Within ML-DFT-r2SCAN, a NbPt2 contact to AlGaSb2 (110) is found to have an interfacial energy σ of 0.32 J/m².

Mg2Pd3In (R-3m) was studied in ML-DFT-r2SCAN, where its incompressibility equals 105 GPa.

Zr3PSe3 (P21/m) was studied in ML-DFT-r2SCAN, where its predicted electronic band gap equals 0.00 eV.

The (001) surface of SrMg3Ge2 (Pnma) was studied in ML-DFT-r2SCAN, where its WF equals 3.10 eV.